According to ML-r²SCAN with HSE06 band edges, a calcium dopant on a barium site in alpha-BaSn(PO4)2 (remark: further charges may be stable) has an acceptor level (0/1-) above E_v of 5.5 eV. According to ML-r²SCAN+D4, Mo2Ca9Ge4F24 (P-1) has an estimated bandgap of 2.1 eV. At the ML-r²SCAN with HSE06 band edges level, a phosphorus dopant on a tellurium site in Ca5Sn2Te2 (Cmce) (under the most favorable growth conditions for the defect) (remark: further charges may be stable) shows a defect formation energy at mid-gap of 0.0 eV. According to ML-DFT-r2SCAN, LiGaSi2O6 (R3) has an ε(0) of 11. According to ML-r²SCAN+rVV10 with HSE06 band edges, Pt(111) on SiO2(001) (α-cristobalite structure) has an electron Schottky barrier of 4.1 eV. According to ML-r²SCAN+rVV10, ZnAs2 (I4122) has an effective mass of holes of 0.4 m0. At the ML-r²SCAN+U level, Al4Fe4Cu2O13 (R-3c) shows an effective mass of holes of 8 m0. At the ML-r²SCAN+rVV10 level, amorphous Ta45Ti43Al12 oxide (remark: a learned potential made the glass) shows a material density of 5.8 g/cm^3. At the ML-r²SCAN+rVV10 level, the K2Se3(010) (Cmc21)/Sr3V2O8(01-15) (R-3m) interface (remark: this method failed a lab check) shows an interfacial work of separation of 0.6 J/m^2. At the ML-r²SCAN, from the Fermi surface level, FeNb6Te8 (P-3) shows a mean intraband plasma frequency of 1.7 eV. At the ML-DFT-HSE06 level, a (010)-oriented MgCr3S4 surface (C2/c) (from the bulk band edges) shows an ionization potential (IP) of 5.3 eV. According to ML-r²SCAN+rVV10, amorphous Sn39Ge35Ta14Al12 oxide (remark: a learned potential made the glass) has an energy of formation from the elements of -2.0 eV/atom. According to ML-r²SCAN with HSE06's shift, a-Te73Ge21Se6 (remark: a learned potential made the glass; this method failed a lab check) has an estimated Tauc bandgap E_g of 0.6 eV. At the ML-DFT-r2SCAN level, GaAl3N4 (P-43m) shows an E_f of -1.4 eV/atom. At the ML-DFT-r2SCAN level, a (001)-oriented BaRhIn2 surface (Cmcm) shows a WF of 3.6 eV. According to an ML model of a dielectric-dependent hybrid+SOC, β-Al0.5In0.25Ga1.25O3/β-In0.5Al1.5O3, coherently strained to (010)-oriented β-Ga2O3 (remark: this method failed a lab check) has a conduction band offset ΔE_c (positive if lower in β-Al0.5In0.25Ga1.25O3) of 0.6 eV.